At the ML-r2SCAN+rVV10 level, orthorhombic Ca9Mg6Co5Se20 (010) [Imm2] shows an ionization energy of 5.04 eV.